At room temperature the ML-estimated modulus of compression of Mg7Se2O8F6 is approximately 78 GPa.